Estimates, from a fitted model

For each compound: ML-estimated band gap [eV]; ML-estimated thermal conductivity [W/(m K)]; ML-estimated bulk modulus B [GPa]
Cs3Sb0.6Bi1.4Cl9: 2.88 0.30 15
GaBiWO6: 3.25 2.1 130
Ag3As4H9Se6O24: 3.46 1.1 37
Na3Ta3PtS2O15: 2.90 1.8 60
Al0.1Cr0.0074In0.53Ga0.3626As: 0.92 4.8 67
Pb0.95Sr0.05Se: 0.30 1.4 51
Zn4P2Br3: 2.52 1.5 36
Eu3As1.9Se0.1S8: 1.64 1.3 45
SnSe0.8S0.2: 0.90 1.1 35
Rb2Ba2V2Se13: 1.31 0.53 20
SnTe0.97S0.03: 0.23 2.6 38
K1.5Rb0.5ReH9 (space group P-62m): 5.48 1.6 17
Gd(InTe2)3: 0.70 0.64 30
KTlSn2Se3S: 1.50 0.52 21
Cs9Bi13S24: 1.31 0.56 26
AlNbO1.2S2.8: 2.39 1.9 47
Cd3Sb6S10I: 1.72 0.69 29
orthorhombic ZrTe4Si (space group No. 36): 0.77 1.1 27
FeSb2Se6: 0.76 1.5 34
InBi2S4F (space group C2/m): 1.38 0.79 49
PNiAgS3: 1.55 1.1 44
Be0.92Mg0.08SO4: 8.45 6.0 35
KAu(IS3)4: 1.67 1.2 13
Mn0.7Mg0.3IrO4: 0.64 10 240